ML estimates (not simulated directly)

Calculations on Y2Sb3As3O18 (Cc, monoclinic) with ML-r2SCAN yield an effective hole mass of 9.1 m_0.
With ML-r2SCAN, we obtain for LuNi on amorphous Al2O3 (remark: a learned potential made the glass; this method failed a lab check) an effective metal work function of 3.44 eV.
Calculations on the YH2/Ge(110) contact with ML-r2SCAN yield an interface energy per unit area of 0.25 J/m2.
With ML-HSE06, we obtain for zinc substituting for magnesium (Zn_{Mg}) in Mg2Si2AsN3 (C2, monoclinic) (remark: further charges may be stable) an E(0/+1) - E_VBM of 0.12 eV.